ML estimates for materials that may not exist (not first-principles results)

Q: What does ML-r²SCAN give for NIrSn (space group P-62m)?
A: The bulk resistivity at room temperature is 33.4 μΩ·cm.

Q: What does ML-r2SCAN+rVV10 with HSE06 band edges give for SrY2O4(001) on AlSb(100), coincidence cell 2?
A: The valence band offset of SrY2O4 with respect to AlSb is -3.41 eV.

Q: What does ML-r²SCAN give for NbGa3 on Si(001), with segregated Ba?
A: The γ_int is 0.99 J m-2.

Task: estimate the ML-HSE result for VCaP2O7 (space group P2_1/c).
Answer: estimated band gap 4.06 eV

Task: estimate the ML-r2SCAN+rVV10 result for Rb2BaSi2Te2O12 (space group R-3).
Answer: ΔHf -2.20 eV per atom

Task: estimate the ML-r²SCAN result for Mg5Ca3Si8S12O12 (space group P1).
Answer: rigidity modulus 29.3 GPa

Q: What does ML-r2SCAN+rVV10 with HSE06 band edges give for Pnma Bi2S3(100) on F-43m ZnSe(110)?
A: The valence band offset of Bi2S3 with respect to ZnSe is -0.75 eV.

Q: What does ML-r²SCAN give for GaMo4 (space group Cmcm)?
A: The ΔHf is -0.05 eV per atom.